Estimates, from a fitted model

titanium carbide (Ti₈C₇) features an ML-estimated Poisson's ratio σ of 0.13.